Estimates, from a fitted model

# ML-estimated bulk modulus B [GPa]; ML-estimated formation enthalpy per atom [eV/atom]; ML-estimated Debye temperature θ_D [K]
tetragonal Ag1.56Tl0.4S (P43212) 40.5 -0.18 140
Ta5O6 269 -2.16 420
Ca2Te0.71CuW0.29O6 134 -2.26 470
Ni(BH4)2 19.3 -0.02 360
TmCd2B9Os6 265 -0.29 410
Zr3Cu2O8 (C2/c) 143 -2.84 480
Zr0.5Sc0.64F3.36 58 -3.97 390
Mn0.976Ca0.003Ni0.001Fe0.011CO3 111 -1.84 520